crystal; space group; functional; effective mass of electrons [m₀]
O3 Sn1 Tl2; No. 63; ML-DFT-r2SCAN; 0.37
As13 Ge3 H14 Mn1; No. 19; ML-r²SCAN+rVV10; 1.59